interface of HgCdS (Hg fraction 0.375) with Mg0.375Cd0.625S0.875Te0.125, (001) orientation, at the in-plane lattice constant of Hg0.375Cd0.625S
functional: ML-HSE06 + SOC
remark: this method failed a lab check
conduction band step from the first layer to the second layer: 0.92 eV

cubic antiperovskite Na3HSe
functional: ML-r2SCAN meta-GGA
m_e*: 0.43 m_e

Sc2SrGe2S6 (space group C2/m), at 300 K
functional: ML-r²SCAN+rVV10
lattice contribution to thermal conductivity in the isotopically pure limit: 1.49 W/(m K)

interface of Zn0.0625Mg0.9375S0.0625Se0.9375 with AlAsP (P fraction 0.5), (001) orientation, at the in-plane lattice constant of InP
functional: ML-HSE06 + SOC
remark: this method failed a lab check
conduction band step from the first layer to the second layer: -0.47 eV

MgSeO3 (space group Pnma), germanium-on-oxygen substitution (Ge_O)
functional: ML-HSE06 hybrid DFT
remark: further charges may be stable
trap level E_t − E_v (+1/0): 2.47 eV

CaSnTeO6(10-10) slab (space group P-31c), from the bulk band edges
functional: ML-HSE06 hybrid DFT
ionization potential: 8.12 eV

Cs2PS5 (space group P-1), Ba on Cs's site, in the growth that favours it most
functional: ML-r²SCAN+rVV10 with HSE06 band edges
remark: further charges may be stable
defect formation energy E^f for a mid-gap Fermi level: 0.92 eV

amorphous Si0.59Ti0.26Zr0.15Ox
functional: ML-r²SCAN with HSE06's shift
remark: a learned potential made the glass; this method failed a lab check
estimated Tauc bandgap E_g: 4.69 eV

Sc3Te4 (space group Pbam)
functional: ML-r²SCAN+rVV10
intraband plasma frequency: 2.28 eV

interface of In0.75Al0.25As0.875Sb0.125 with InPSb (Sb fraction 0.6875), (110) orientation, at the in-plane lattice constant of GaSb
functional: ML-HSE06 + SOC
remark: this method failed a lab check
valence band step from the second layer to the first layer: -0.56 eV

TiIr on Ge(110)
functional: ML-r²SCAN with HSE06 band edges
remark: this method failed a lab check
electron barrier height: 0.49 eV

Mo(110)/ZnO(11−20) (wurtzite structure) stack
functional: ML-r²SCAN+rVV10 with HSE06 band edges
electron barrier height: -0.22 eV

Cr4InGeC2 (space group P-6m2)
functional: ML-r2SCAN meta-GGA
estimated band gap E_g: 0.00 eV

Zn2SnO4(101) [spinel (111)] covered by SiS2(010)
functional: ML-r²SCAN+rVV10 with HSE06 band edges
valence band step from the substrate to the film: -1.48 eV

monolayer MoSe2 on NbS2
functional: ML-r²SCAN+rVV10 with HSE06 band edges
remark: this method failed a lab check
electron barrier height: 1.76 eV

alpha-CaF2, strontium-on-calcium substitution (Sr_Ca), in the growth that favours it most
functional: ML-r²SCAN with HSE06 band edges
remark: further charges may be stable
defect formation energy E^f for a mid-gap Fermi level: 0.16 eV

CuNbCO5 (space group P21/c)
functional: ML-r2SCAN meta-GGA
estimated band gap E_g: 1.15 eV

hexagonal Be3N2(10-16) slab
functional: ML-r2SCAN meta-GGA
surface energy: 1.61 J m⁻²

R-3m BaSiF6(10-10) on I41/amd ScPO4(100)
functional: ML-r²SCAN+rVV10 with HSE06 band edges
valence band step from the substrate to the film: -1.84 eV

Ag6IrOsBr16 (space group R-3m)
functional: ML-r²SCAN+rVV10
rigidity modulus: 9.2 GPa

LiPb3GeSe4Br3 (space group P63)
functional: ML-DD-RSH-CAM with spin-orbit coupling
estimated band gap E_g: 2.70 eV

RbBa2TiTe5 (space group Cmcm)
functional: ML-r²SCAN+rVV10
estimated band gap E_g: 0.00 eV

amorphous SiO2/HfO2 with an oxide layer of 50% Sr and 50% Ge
functional: ML-r2SCAN meta-GGA
remark: a learned potential made the glass; this method failed a lab check; the HfO2 is largely crystalline
threshold-voltage change (ΔV_TH): -0.640 V

Ti(0001)/LiAlO2(100) (γ-LiAlO2 structure) stack
functional: ML-r²SCAN+rVV10 with HSE06 band edges
electron barrier height: 1.74 eV